A fitted model's guesses for real and hypothetical materials (not calculations)

| Formula | Symmetry | System | Theory | Remark | Result |
|---|---|---|---|---|---|
| tetragonal BaLa9As2S8 | No. 129 | - | ML-r2SCAN | - | average volume per atom 27 Å^3/atom |
| non-crystalline TiO2/La2O3-doped HfO2 (7.4 mol% TiO2 and 5.3 mol% La2O3) | - | - | ML-r²SCAN+rVV10 | a learned potential made the glass | average bond length d_avg 2.14 angstrom |
| orthorhombic CIr5S8 | No. 46 | - | ML-r2SCAN | - | unscreened plasma energy of the conduction electrons 1.6 eV |
| rhombohedral Sc4Pd2CuAl | No. 166 | - | ML-r2SCAN | - | P(EF) 5 % |
| Pm-3m ScAl3(111) on P63/mmc Zr(0001) | - | - | ML-r²SCAN+rVV10 | - | contact potential difference Φ(ScAl3) − Φ(Zr) 0.0 eV |
| orthorhombic MgInBO4 | No. 63 | - | ML-r2SCAN | - | gap to the next-higher conduction band 2.8 eV |
| cubic Lu2Zr2O7 | No. 227 | at 300 K | ML-r2SCAN | - | cutoff frequency for 90% of the phonon heat transport 329 cm-1 |
| hexagonal octalithium silicate | No. 185 | - | ML-r2SCAN | - | highest electromechanical coupling k² in the thickness-shear mode 0 % |
| Mg5Al2In | I4/mcm | - | ML-r2SCAN | - | ρ0λ product 14 ×10⁻¹⁶ Ω m² |
| trigonal Ra3Ga3NbSi2O14 | No. 150 | - | ML-r2SCAN | - | square of the maximum thickness-mode electromechanical coupling factor 1.6 % |
| Os(0001)/wurtzite-structured AlN(11−20) interface | - | - | ML-r²SCAN+rVV10 | this method failed a lab check | contact angle (CA) 110 degrees |
| tetragonal Sc3Ge2 | No. 136 | - | ML-r2SCAN | - | Debye temperature from the mean phonon frequency 337 K |
| monoclinic Ba5CaIn2As6 | No. 12 | - | ML-r²SCAN+rVV10 shifted to the HSE06 gap | - | long-wavelength index of refraction 3.1 |
| Ca3In2Sn3 | Cmcm | - | ML-r2SCAN | - | imaginary part of the interband dielectric function at 3 eV 15 |
| hexagonal U3Ni4Al12 | No. 194 | - | ML-r2SCAN | - | magnetic moment per atom 0.00 μB per atom |
| tetragonal SrPtCuSc2 | No. 119 | - | ML-r2SCAN | - | stiffness matrix element C44 20 GPa |